Estimates, from a fitted model

For each compound: ML-estimated melting point [K]; ML-estimated average atomic volume [Å³ per atom]; ML-estimated bulk modulus [GPa]; ML-estimated heat of formation [eV/atom]; ML-estimated Debye temperature [kelvin]
SnLu$_{2}$O$_{5}$: 2395 13.52 150 -3.20 384
CeI6NdSe4: 782 36.4 17 -1.09 132
Mn$_{2}$LaK$_{5}$Cl$_{12}$: 829 27.7 22 -2.18 221
PO: 591 16.57 13 -1.60 298
Rb2Hg3I8: 544 43.4 11 -0.74 91.4
Rh$_{2}$GaF$_{9}$: 992 11.75 49 -2.12 371
W$_{2}$Sr: 1960 21.5 110 0.32 219
Ba$_{0.81}$Sr$_{0.19}$F$_{2}$: 1514 18.91 59 -4.19 296
OsC2O5: 806 13.38 35 -1.06 279
LaK$_{3}$I$_{6}$: 825 45.7 11 -1.69 116
Pd$_{2}$Y (P6$_{3}$/mmc): 1751 18.30 130 -0.85 266
FI: 352 25.2 12 -0.87 138
Tl$_{3}$SeS$_{6}$: 635 26.1 21 -0.18 153
Ni$_{2}$HoO$_{2}$: 1882 11.90 160 -2.00 361
Zr2.45Cr0.55: 1505 21.0 100 -0.03 243
CuSiPd: 1170 13.21 150 -0.39 334
CPtSi (Pnma): 1635 12.55 210 -0.20 384
Mn3AgBrO9: 1073 12.78 72 -1.21 344
caesium cadmium triiodide: 709 42.2 14 -1.18 106
zirconium pyroarsenate: 1584 14.89 74 -2.16 432
Cl$_{3}$N: 192 25.0 6.8 0.09 160
Cl$_{3}$OAs: 288 24.6 9 -0.81 164
BaTbSi: 1582 31.0 41 -0.60 214
SnAu$_{2}$: 848 19.47 110 -0.12 161